Output of a DFT surrogate for possibly hypothetical materials.

With ML-r²SCAN+rVV10, we obtain for AcO$_2$Br (Cmcm) a hole mass of 1.66 m_e.
With ML-r²SCAN+rVV10, we obtain for C16H14INS (P-1) an estimated band gap of 2.71 eV.
With ML-HSE06+SOC, we obtain for the In$_{0.1875}$Ga$_{0.8125}$As$_{0.625}$P$_{0.375}$/Ga$_{0.875}$In$_{0.125}$As heterojunction, coherently strained to (001)-oriented Si$_{0.75}$Ge$_{0.25}$ (remark: this method failed a lab check) a hole barrier from the first layer into the second of -0.19 eV.
With ML-r²SCAN+rVV10, we obtain for a Ta$_4$AlC$_3$(0001)/CdTe(100) junction (remark: this method failed a lab check) a work of separation of 2.25 J/m².
Calculations on a vacancy on the silicon sublattice in Ca$_3$Si$_8$P$_{14}$ (P2$_1$/c) with ML-HSE06 (remark: further charges may be stable) yield a transition level above valence band (+1/0) of 0.16 eV.
With an ML model of a dielectric-dependent hybrid+SOC, we obtain for the β-Ga$_{0.75}$Al$_{1.25}$O$_3$/β-Al$_{0.25}$In$_{0.25}$Ga$_{1.5}$O$_3$ heterojunction, coherently strained to ($\bar{2}$01)-oriented β-AlGaO$_3$ (remark: this method failed a lab check) a hole barrier from the first layer into the second of -0.48 eV.
Calculations on BaO$_2$Cl (P$\bar{4}$m2) with ML-r2SCAN yield a static permittivity of 9.2.
Calculations on chlorine on the sulfur site in PTlS$_3$ (Pnma) with ML-HSE06 (remark: further charges may be stable) yield a transition level above valence band (+1/0) of 1.48 eV.
With ML-r2SCAN, we obtain for IrPdNp (Imma) an energy of formation of -0.65 eV/atom.
With ML-HSE06+SOC, we obtain for the InP/In$_{0.3125}$Al$_{0.6875}$As$_{0.875}$P$_{0.125}$ heterojunction, coherently strained to (001)-oriented InP (remark: this method failed a lab check) an electron barrier from the first layer into the second of 0.52 eV.
With ML-HSE06, we obtain for a-Si$_{0.55}$Ta$_{0.33}$Al$_{0.12}$O$_{2.1}$ (remark: a learned potential made the glass) an estimated gap with tail states of 4.99 eV.
Calculations on a (110) slab of Ni$_2$SrAs$_2$ (I4/mmm) with an ML model of the study of adsorption in HSE06 (starting from r²SCAN+rVV10's structures) yield an adsorption energy of S by HSE06 of -1.11 eV.